Estimated by a model fitted to DFT

Q: What does estimated r²SCAN+rVV10 give for Pm-3m RuAl(100) on Fd-3m LaRh2(110)?
A: The ideal work of separation (W_sep) is 4.29 J m-2.

Q: What does estimated r²SCAN+rVV10 give for monoclinic PbTi3O7 (001) deposited on rhombohedral RbLuS2 (0001)?
A: The ideal work of separation (W_sep) is 0.53 J m-2.

Task: estimate the estimated r²SCAN+rVV10 result for cubic YPt3 (100) deposited on tetragonal K2HgO2 (001) (remark: this method failed a lab check: work of separation).
Answer: ideal work of separation (W_sep) 0.61 J m-2

Task: estimate the estimated r²SCAN+rVV10 result for Immm Ti3B4(001) on Pm-3m YAg(111).
Answer: ideal work of separation (W_sep) 2.25 J m-2

Q: What does estimated r²SCAN+rVV10 give for cubic Na (110) deposited on tetragonal Hf2Si (211)?
A: The ideal work of separation (W_sep) is 1.17 J m-2.

Task: estimate the estimated r²SCAN+rVV10 result for tetragonal Cu2HgSiTe4 (001) deposited on hexagonal MoTe2 (0001).
Answer: ideal work of separation (W_sep) 0.33 J m-2

Q: What does estimated r²SCAN+rVV10 give for P-3m1 Sc2C(10-10) on Fm-3m Pt(110)?
A: The ideal work of separation (W_sep) is 4.97 J m-2.

Q: What does estimated r²SCAN+rVV10 give for P6/mmm YSi2(10-10) on Fd-3m Co3O4(100) (remark: this method failed a lab check: work of separation)?
A: The ideal work of separation (W_sep) is 3.9 J m-2.

Q: What does estimated r²SCAN+rVV10 give for cubic PdAs2 (100) deposited on cubic HoTe (100)?
A: The ideal work of separation (W_sep) is 1.56 J m-2.

Task: estimate the estimated r²SCAN+rVV10 result for rhombohedral RbHoSe2 (10-14) deposited on cubic AlSb (110).
Answer: ideal work of separation (W_sep) 0.54 J m-2

Task: estimate the estimated r²SCAN+rVV10 result for cubic LaSb (100) deposited on orthorhombic NiB (010).
Answer: ideal work of separation (W_sep) 1.74 J m-2

Task: estimate the estimated r²SCAN+rVV10 result for AgMg(110) on Ga2O3(0001) (corundum structure) (remark: this method failed a lab check: a work of adhesion's change between two substrates).
Answer: separation work 2.21 J m-2

Task: estimate the estimated r²SCAN+rVV10 result for cubic LaMg2 (100) deposited on tetragonal LaCuOSe (102) (remark: this method failed a lab check: work of separation).
Answer: ideal work of separation (W_sep) 1.33 J m-2

Task: estimate the estimated r²SCAN+rVV10 result for P-3m1 Ta2C(01-11) on P-3m1 AgScSe2(10-12) (remark: this method failed a lab check: work of separation).
Answer: ideal work of separation (W_sep) 1.77 J m-2

Q: What does estimated r²SCAN+rVV10 give for cubic GaAs (100) deposited on rhombohedral LaCuO2 (01-12)?
A: The ideal work of separation (W_sep) is 0.96 J m-2.

Task: estimate the estimated r²SCAN+rVV10 result for orthorhombic TaNi3 (001) deposited on monoclinic As2Te3 (001) (remark: this method failed a lab check: work of separation).
Answer: ideal work of separation (W_sep) 2.33 J m-2